monolayer PtTe2 on Ru(11-20) by ML-r2SCAN+rVV10 with HSE06 band edges (remark: this method failed a lab check) → electron barrier 1.21 eV
a-BSiON (25.5 at.% B, 13.7 at.% Si, 51.1 at.% O and 9.7 at.% N) by ML-r2SCAN+rVV10 (remark: a learned potential made the glass) → Young's modulus 49.4 GPa
intermetallic Ta14VFe [Immm, no. 71] by ML-r²SCAN → shear modulus 63 GPa
Ni4O8SiTi [Immm, no. 71] by ML-r2SCAN+U → bulk modulus 203 GPa
amorphous titanium silicon lanthanum oxide (Ti0.81Si0.1La0.09O1.955) by ML-r²SCAN (remark: a learned potential made the glass) → static dielectric constant 26.1
triclinic potassium gadolinium molybdate by ML-r2SCAN+rVV10 → static dielectric constant 10.4
a-Se-Sn-As (25 at.% Sn and 19 at.% As, balance Se) by ML-r2SCAN with HSE06's shift (remark: a learned potential made the glass; this method failed a lab check) → predicted Tauc gap 1.10 eV
a-LaSiTiON (17.4 at.% La, 17.8 at.% Si, 4.4 at.% Ti, 40.5 at.% O and 19.9 at.% N) by ML-r²SCAN (remark: a learned potential made the glass) → formation energy -2.67 eV/atom
silver niobium selenide (Ag3NbSe4) [R-3, no. 148] by ML-r2SCAN+rVV10 → hole mass 0.91 m_e
tantalum niobium oxide (TaNbO5) [Pnma, no. 62] by ML-r²SCAN → electron effective mass 0.66 m_e
amorphous Ta43Al30Si27 oxide by ML-r2SCAN+rVV10 (remark: a learned potential made the glass) → density 5.01 g/cm³
tetragonal MgF2 (100)/tetragonal HgCdTe2 (001) [zincblende (100)] heterojunction by ML-r2SCAN+rVV10 with HSE06 band edges → valence offset (film less substrate) -6.22 eV